Surrogate-model predictions

ML-estimated HSE06 run on low quartz (SiO2), Ge-on-Si substitution next to the Si_i defect (remark: shallow levels aren't counted) finished: thermodynamic +1/0 level above the valence band = 4.44 eV
surrogate HSE06 hybrid DFT run on monoclinic HfO2 (space group P21/c), Sn on Hf's site next to interstitial vanadium (V, which isn't a vacancy) (remark: shallow levels aren't counted) finished: transition level above valence band (+1/0) = 3.88 eV